NbPO4 in #37 was studied in ML-DFT-r2SCAN, where its distance to the next conduction band equals 0.10 eV.